Surrogate-model predictions

Compound; Symmetry; System; Method; Remark; Result
tetragonal SrTiO3; I4/mcm; one Cd atom in place of a host Sr atom and Se substituting for O on neighbouring sites; ML-HSE06; -; binding energy (positive if they attract) (Fermi level at the conduction band's bottom) 0.38 eV
β-Ga2O3; C2/m; vacant gallium site beside calcium substituting for gallium; surrogate HSE06; -; binding energy (attraction positive) for Ca_Ga(-1) + v_Ga(-2) → Ca_Ga–v_Ga(-3) -0.2 eV
monoclinic HfO2; -; Hf vacancy as a nearest neighbour of Cu at a site normally held by Hf; surrogate HSE06; -; charge-conserving binding energy for Cu_Hf(-2) + v_Hf(-1) → Cu_Hf–v_Hf(-3) 1.01 eV
HfSiO4; I41/amd; +1 state of interstitial W atoms, zircon-type; ML-predicted r2SCAN; -; long-range migration barrier 0.96 eV
CoSi2; Fm-3m; hydrogen hopping via vacancies, fluorite-type, on Co's site, paired with a vacancy of Co; surrogate r2SCAN; -; migration barrier 2.37 eV
zinc-blende ZnS; -; Ge on Zn's site next to Y on Zn's site; estimated HSE06; shallow levels aren't counted; transition level above valence band (+1/-1) 3.15 eV
bixbyite In2O3; -; P-on-O substitution as a nearest neighbour of an extra Fe atom between lattice sites; ML-predicted HSE06; shallow levels aren't counted; transition level for +5/+3 relative to the VBM 1.1 eV
zinc-blende Si₀.₅Ge₀.₅; -; fluorine interstitial next to vanadium incorporated on the germanium sublattice, an ordered alloy; ML-HSE06; -; binding energy of the complex ((vanadium_Ge–Fᵢ)•• from vanadium_Ge• + Fᵢ•, > 0 is attractive) 0.47 eV
c-Si; -; defect pair of the vanadium interstitial and sulfur at a substitutional site; estimated hybrid DFT (HSE06); -; pairing energy for n-type limit, EF = Ec (energy released on pairing) 1.65 eV
B4 ZnO; -; silicon substituting for zinc complexed with the vanadium interstitial; ML-estimated HSE06; -; binding energy of the complex (energy released on pairing) for (Si_Zn–vanadium_i)[+3] from Si_Zn[+2] + vanadium_i[+1] -1.02 eV
InGaZnO4; P2/m; In on Ga's site next to P on In's site, an ordered alloy; ML-HSE06; -; energy gain upon In_Ga(0) + P_In(0) → In_Ga–P_In(0) 0.29 eV
α-quartz SiO2; P3221; barium at a silicon site next to a potassium interstitial; ML-HSE06; -; binding energy when E_F lies at mid-gap 2.76 eV
TiO2; -; +2 state of interstitially diffusing Mn, rutile; ML-estimated r2SCAN; -; diffusion barrier 0.93 eV
α-Al2O3; -; Mg substituting for Al paired with Mg on the Al site; ML-HSE06; -; defect-pair binding energy for Mg_Al(0) + Mg_Al(0) → Mg_Al–Mg_Al(0) 0.46 eV
cubic diamond (C); -; nearest-neighbor pair of a Co atom at an interstitial site and Si replacing a C atom; surrogate HSE06; shallow levels aren't counted; (0/-1) level measured from the valence band maximum 4.42 eV
Si2N2O; Cmc21; Cr on interstitial sites in the 0 charge state, orthorhombic; ML-estimated HSE06; -; migration barrier 0.29 eV